Properties predicted by machine learning for materials that may not exist (not simulated directly).

Calculations on KH(110) (Fm-3m) with a VN(100) (Fm-3m) overlayer with ML-r2SCAN+rVV10 (remark: this method failed a lab check) yield an ideal work of separation of 0.7 J m⁻². Calculations on C(111) (Fd-3m) with a PdCu3(110) (Pm-3m) overlayer, coincidence cell 4 with ML-r2SCAN+rVV10 (remark: this method failed a lab check) yield an ideal work of separation of 4.2 J m⁻². With ML-r2SCAN+rVV10, we obtain for Li2PdO2(011) (Immm) with an AlGaN2(010) (Pmc2_1) [wurtzite (10-10)] overlayer (remark: this method failed a lab check) an ideal work of separation of 1.6 J m⁻². Calculations on CdSe(0001)A (P6_3mc) with a Rb2HgO2(001) (I4/mmm) overlayer with ML-r2SCAN+rVV10 (remark: this method failed a lab check) yield an ideal work of separation of 0.5 J m⁻². Calculations on Mg2Sn(111) (Fm-3m) with a Pt(111) (Fm-3m) overlayer with ML-r2SCAN+rVV10 (remark: this method failed a lab check) yield an ideal work of separation of 2.6 J m⁻². Calculations on Fm-3m NaF(100) on Im-3m W(110) with ML-r2SCAN+rVV10 (remark: this method failed a lab check) yield an ideal work of separation of 0.6 J m⁻². Calculations on HfS2(0001) (P-3m1) with a Cu3Al(100) (Pmmn) overlayer with ML-r2SCAN+rVV10 (remark: this method failed a lab check) yield an ideal work of separation of 0.6 J m⁻². Calculations on Immm CsS(101) on P63/mmc Pt2B(10-10) with ML-r2SCAN+rVV10 (remark: this method failed a lab check) yield an ideal work of separation of 1.0 J m⁻². Calculations on Hf(10-11) (P6_3/mmc) with a CaMoO4(112) (I4_1/a) overlayer with ML-r2SCAN+rVV10 (remark: this method failed a lab check) yield an ideal work of separation of 3.4 J m⁻². With ML-r2SCAN+rVV10, we obtain for Pm-3m TbZn(110) on Fm-3m SrF2(111) (remark: this method failed a lab check) an ideal work of separation of 0.8 J m⁻². Calculations on CuGaSe2(101) (I-42d) with a Co2FeAl(100) (Fm-3m) overlayer with ML-r2SCAN+rVV10 (remark: this method failed a lab check) yield an ideal work of separation of 2.1 J m⁻². Calculations on BaAgP(10-10) (P6_3/mmc) with a W2B(211) (I4/mcm) overlayer with ML-r2SCAN+rVV10 (remark: this method failed a lab check) yield an ideal work of separation of 2.0 J m⁻². With ML-r2SCAN+rVV10, we obtain for MoTe2(0001) (P6_3/mmc) with a NiSi2(111) (Fm-3m) overlayer (remark: this method failed a lab check) an ideal work of separation of 0.4 J m⁻². With ML-r2SCAN+rVV10, we obtain for KF(100) (Fm-3m) with a TaTe4(110) (P4/mcc) overlayer, coincidence cell 2 (remark: this method failed a lab check) an ideal work of separation of 0.2 J m⁻². Calculations on CoSi2(110) (Fm-3m) with a Sn(100) (I4_1/amd) overlayer with ML-r2SCAN+rVV10 (remark: this method failed a lab check) yield an ideal work of separation of 1.8 J m⁻². Calculations on Ca4As2O(001) (I4/mmm) with a ScNi2(111) (Fd-3m) overlayer with ML-r2SCAN+rVV10 (remark: this method failed a lab check) yield an ideal work of separation of 1.6 J m⁻².